1. amorphous Si55Mo27Zr9Sr9 oxide: ML-r2SCAN+rVV10 (remark: a learned potential made the glass) average cation coordination number 4.71
2. CaNiCuSi2 (I-4m2): ML-r²SCAN interband ε$_2$ at 5 eV 7.14
3. P-3m1 MgBr2(0001) on P63/mmc BaAgSb(10-12): ML-r2SCAN+rVV10 shortest film–substrate distance 3.35 angstrom
4. YCrB4 (Pbam): ML-r²SCAN longitudinal wave speed c$_L$ 9.55 km/s
5. Mg$_3$WN$_4$ (Pmn2$_1$), N$_{\mathrm{i}}$, growth conditions most conducive to defect formation: ML-r2SCAN with HSE06 band edges (remark: further charges may be stable) formation energy at the VBM for charge state -1 6.56 eV
6. gadolinium oxyselenide (P$\bar{3}$m1), T/K = 300: ML-r²SCAN median group speed of heat-conducting phonon modes 2.34 km/s
7. Ge$_3$Ag$_6$Ca$_2$ (C2/m): ML-r²SCAN opaque-surface solar absorptance α$_{sol}$ 41.6 %
8. MgNi$_8$Co$_3$(PO$_4$)$_8$ (C2): ML-r2SCAN+U shifted to the HSE06 gap long-wavelength refractive-index anisotropy 0.0192
9. La$_3$LuO$_6$ (C2/m), T/K = 300: ML-r²SCAN lattice thermal conductivity κ$_l$ in the c direction 4.7 W/m·K
10. La3Rh4Bi2Sb2 (P-3m1): ML-r²SCAN density of states at the Fermi energy 0.497 per eV per atom
11. SrAlSnF (P3m1): ML-r²SCAN Fröhlich coupling constant α for electrons 0.69
12. Hf$_4$CoSi (P4/mcc): ML-r²SCAN spectral reflectance R(λ) at 550 nm 50.0 %
13. Sr7Ti2Pd9Pt13 (Pca21): ML-r²SCAN lowest plasmon energy 11.2 eV
14. MnPtBi$_2$As (Cmmm): ML-r2SCAN+rVV10 theoretical density 10.6 g/cm³
15. (10$\bar{1}$) dithallium triselenide surface (C2/c): ML-r2SCAN+rVV10 isotropic part of the surface stress tensor (positive for tension) 0.17 N/m
16. Tb$_2$CuO$_4$ (Cmce): ML-r²SCAN (remark: 4f moments left out) min(E$_{non}$-FM) − E$_{FM}$ -110 meV per magnetic atom
17. KV2PS2 (P63/mmc): ML-r²SCAN theoretical density 3.55 g/cm³
18. P63mc InN(0001)A on Fm-3m Au(111): ML-r2SCAN+rVV10 shortest film–substrate distance 2.10 angstrom
19. BaLa$_2$Cu (P4/mmm): ML-r²SCAN maximum spin moment within an atomic sphere 0.13 Bohr magnetons
20. InTa$_2$Mn$_4$ (I4/mmm): ML-r²SCAN visible light transmission (VLT) through a 10 nm film 20.3 %
21. YRu$_2$Al$_2$ (I4/mmm): ML-r²SCAN charge-current spin polarization P$_j$ 10 %
22. Ag$_2$SiSeS$_4$ (P1): ML-r2SCAN+rVV10 shifted to the HSE06 gap estimated absorption threshold measured from the band-gap energy 0.252 eV
23. GaIrS$_3$ (Pnma): ML-r2SCAN shifted to the HSE06 gap direct contribution to the absorption coefficient at 589 nm 0.0 per μm
24. Ba2YScCl10 (C2/c): ML-r2SCAN+rVV10 estimated smallest direct gap 4.11 eV